Crystal & Symmetry & System & Theory & Result \\
\hline
Zn₂TeSe & No. 8 & (010)-oriented surface & an ML model of the study of adsorption in HSE06+D4 (starting from r2SCAN+rVV10's structures) & adsorption energy of O by HSE06+D4 2.0 eV \\
Rh₃CoSe₈ & No. 166 & (011̄2)-oriented surface & an ML model of the study of adsorption in HSE06 (starting from r2SCAN's structures) & adsorption energy of Cl by HSE06 -0.1 eV \\
Ca₂NiTeO₆ & No. 14 & (011)-oriented surface & ML-RPBE & adsorption energy of O by RPBE 2.5 eV \\
GdCo₂B₆ & No. 71 & (100)-oriented surface & ML-RPBE & adsorption energy of H by RPBE -0.9 eV \\
Ni₂PtB & No. 20 & (100)-oriented surface & ML-r²SCAN & adsorption energy of H by r2SCAN -0.7 eV \\
Zr₃TiCu₂ & No. 99 & (001)-oriented surface & ML-r²SCAN & adsorption energy of O by r2SCAN -3.2 eV \\
Zr3Tc3SiP2 & P-62m & (11-21) surface & ML-RPBE & adsorption energy of N by RPBE -1.5 eV \\
Pr₃ZnRu₂O₉ & No. 194 & (0001)-oriented surface & ML-r²SCAN & adsorption energy of H by r2SCAN -0.9 eV \\